ML-r²SCAN+rVV10 predicts that amorphous Ti81Al19 oxide (remark: a learned potential made the glass) has a mass density of 3.81 g/cm^3.

ML-r2SCAN predicts that rhombohedral NiCaTeO5 (R3, no. 146) has a ΔHf of -1.77 eV per atom.